{"formula": "Fe5Se3O14", "sg": "Immm", "case": "(150) surface", "xc": "ML-RPBE", "energy of hydrogen adsorption with the revised Perdew–Burke–Ernzerhof (RPBE) functional [eV]": -0.66}